Machine-learning estimates, not calculations

{"formula": "NiB (010) (Cmcm)/Gd₂O₃ (110) (Ia3̄) interface", "xc": "surrogate r2SCAN+rVV10", "remark": "this method failed a lab check: work of separation", "ideal work of separation (W_sep) [J/m²]": 1.1}